| crystal | space group | theory | mean electron mass [m_e] |
|---|---|---|---|
| Ta4H6C5O3 | P21/c | ML-r2SCAN+rVV10 | 1.54 |
| Al3Tl3W2F30 | Aea2 | ML-r2SCAN+rVV10 | 1.36 |
| orthorhombic Cd2F5LuO | Pmn21, orthorhombic | ML-r2SCAN+rVV10, without spin-orbit coupling, over all directions | 0.44 |
| C5H3NI2 | Ima2 | ML-r2SCAN+rVV10 | 3.7 |
| rhombohedral FeO6RbSe2 | R-3, rhombohedral | ML-r2SCAN+U | 13.5 |
| Na2SrCaFe2H12 | Immm | ML-r2SCAN | 1.84 |
| cubic CsI9Mg2NiV | P213, cubic | ML-r2SCAN+U+rVV10 | 16.5 |
| Ge20Te14Se21F10 | C2221 | ML-r2SCAN+rVV10 | 0.58 |
| monoclinic C12H14KN7O3 | C2/c, monoclinic | ML-r2SCAN+rVV10 | 7.9 |
| triclinic Cu2Na2O11P2Zr2 | P1, triclinic | ML-r2SCAN | 2.37 |
| orthorhombic AgBrSe3 | Pmna, orthorhombic | ML-r2SCAN+rVV10 | 0.88 |
| triclinic BaGaO5Ta | P1, triclinic | ML-r2SCAN | 1.03 |
| tetragonal CoF14Ni2Sr4 | P42/mnm, tetragonal | ML-r2SCAN+U | 33 |
| NiWTeO6 | P-31c | ML-r2SCAN+U | 1.08 |
| monoclinic AgF6NaPd | Cc, monoclinic | ML-r2SCAN | 4.0 |
| rhombohedral Bi3Li3Mg5Pb | R3m, rhombohedral | ML-r2SCAN | 0.205 |